CeCs2S6Y2 (C2/m)
functional: ML-r²SCAN+rVV10 and PBEsol+U
electronic contribution to the dielectric constant: 5.17

C4Fe3O12Y (R3)
functional: ML-r²SCAN+U and HSE06
electronic contribution to the dielectric constant: 3.12

Co2F8LiTl (Cmmm)
functional: ML-HSE06 hybrid DFT
electronic contribution to the dielectric constant: 2.50

Gd2S4Zn (Pnma)
functional: ML-r2SCAN meta-GGA
electronic contribution to the dielectric constant: 5.60

Br3NbTe (P2/c)
functional: ML-HSE06 hybrid DFT
electronic contribution to the dielectric constant: 5.69

BaSrMg2Te4 (Imma)
functional: ML-HSE06 hybrid DFT
electronic contribution to the dielectric constant: 6.29

Al2GaP4Tl (C2/c)
functional: ML-B3LYP
electronic contribution to the dielectric constant: 9.0

Al2MgP4Si (I-4)
functional: ML-r²SCANh
electronic contribution to the dielectric constant: 7.37